crystal & symmetry & functional & estimated energy band gap [eV] \\
\hline
AsBi$_2$Sc$_3$ & C2/m, no. 12 & ML-HSE & 0.00 \\
O$_6$SiV$_2$ & C2/c, no. 15 & ML-HSE & 2.63 \\
Chevrel-phase Mo$_6$Se$_8$Sn & - & ML-HSE & 0.00 \\
Ba$_3$CuGe$_2$Li$_3$S$_{12}$SiZn & P1, no. 1 & ML-HSE & 3.26 \\
F$_8$FrTc & P4/nmm, no. 129 & ML-HSE & 2.54 \\
H$_4$K$_6$O$_5$PbSe & I4$_1$/amd, no. 141 & ML-HSE & 3.53 \\
Al$_2$Cs$_3$Sb$_3$ & Cmcm, no. 63 & ML-HSE & 1.17 \\
Al$_2$BiSb & P2, no. 3 & ML-HSE & 1.29 \\
Rb$_2$Cu$_2$CeS$_4$ & C2/m & ML-HSE & 1.27 \\
CuGaHg$_2$Se$_4$ & I$\bar{4}$2m, no. 121 & ML-HSE06+D3 & 0.55 \\
H$_4$ORe$_3$Ti$_7$W & P$\bar{4}$2m, no. 111 & ML-HSE & 0.00 \\
Al$_3$MgO$_7$Sc & P2$_1$, no. 4 & ML-HSE & 6.11 \\
CuKP$_{20}$Sr$_2$ & Cmc2$_1$, no. 36 & ML-HSE & 2.20 \\
F$_6$GdRh & Immm, no. 71 & ML-HSE & 3.79 \\
Br$_3$Ge$_2$H$_3$O$_3$Sn & Cmmm, no. 65 & ML-HSE & 2.87 \\
InLi$_2$N & P6/mmm, no. 191 & ML-HSE & 0.00 \\